Estimates from a network trained on simulations (not first-principles results).

| Compound | Functional | Remark | Threshold voltage shift [V] |
|---|---|---|---|
| a-SiO₂/(Eu,Gd)Ox/a-HfO₂ (Eu:Gd = 50:50 in the interlayer) | ML-r2SCAN meta-GGA | a learned potential made the glass; this method failed a lab check; the HfO2 is largely crystalline | -0.451 |